Learned estimates of DFT results

ML-r²SCAN predicts that Ca3LaZn8 [No. 156] has an absorptive part of the interband relative permittivity at 1.5 eV of 29.4. ML-r²SCAN predicts that FeV6S4 [No. 63] has an absorptive part of the interband relative permittivity at 1.5 eV of 26.2. ML-r²SCAN gives YAg4 [No. 87] an absorptive part of the interband relative permittivity at 1.5 eV of 34.1. ML-r²SCAN gives SrGa2Si2 [No. 139] an absorptive part of the interband relative permittivity at 1.5 eV of 15.5.